| Formula | Theory | Remark | Result |
|---|---|---|---|
| SrTiO3/LaSc0.5Al0.5O3 heterojunction (substrate: YInO3(001)) | an ML model of a dielectric-dependent hybrid + spin-orbit coupling | this method failed a lab check | valence band offset Ev(SrTiO3) − Ev(LaAl0.5Sc0.5O3) 0.40 eV |
| β-Al0.25In0.5Ga1.25O3/β-In0.25Al0.75GaO3 heterojunction (substrate: β-Al1.5Ga0.5O3(001)) | an ML model of a dielectric-dependent hybrid + spin-orbit coupling | this method failed a lab check | valence band offset Ev(β-Al0.25In0.5Ga1.25O3) − Ev(β-Al0.75In0.25GaO3) 0.26 eV |
| β-Ga2O3/β-Al1.25In0.5Ga0.25O3 heterojunction (substrate: β-Al0.25Ga1.75O3(001)) | an ML model of a dielectric-dependent hybrid + spin-orbit coupling | this method failed a lab check | valence band offset Ev(β-Ga2O3) − Ev(β-Al1.25In0.5Ga0.25O3) 0.07 eV |
| LaScO3/Sr0.5Ba0.5TiO3 heterojunction (substrate: BaTiO3(001)) | an ML model of a dielectric-dependent hybrid + spin-orbit coupling | this method failed a lab check | valence band offset Ev(LaScO3) − Ev(Ba0.5Sr0.5TiO3) -0.31 eV |